Estimated by a model fitted to DFT

compound	method	remark	ideal work of separation [J/m2]
NdGa2 (10-12)/ThRh3 (110) stack	ML-predicted r2SCAN+rVV10	-	4.1
Pt2Si (112)/ZrGeTe4 (010) stack	ML-predicted r2SCAN+rVV10	this method failed a lab check: work of separation	0.8
LaPd3 (110)/La2O2Se (01-11) stack	ML-predicted r2SCAN+rVV10	this method failed a lab check: work of separation	1.4
I4/mmm Pt2Si(100) on P4/mmm BaNb4O6(100)	ML-predicted r2SCAN+rVV10	-	2.6